Estimates for ideal, clean interfaces

Formula  Theory  Remark  Interface separation energy [J m-2]
Fm-3m Ca(100) on I-42d MgGeP2(001)  ML-r2SCAN+rVV10  this method failed a lab check: work of separation  3.3
Hf5Al3N(10-11) grown on tetragonal BaTiO3(210)  ML-r2SCAN+rVV10  this method failed a lab check: work of separation  2.58
Fm-3m AgCl(100) on F-43m ScAuSn(110)  ML-r2SCAN+rVV10  -  1.35
Fm-3m Rh(111) on P4/mmm CuAu(101)  ML-r2SCAN+rVV10  -  3.46